formula	space group	system	functional	four phonon percent of heat carrying phonons scattering
tetragonal Ag₂CuGeS₄	No. 121	T/K = 300	ML-DFT-r2SCAN	26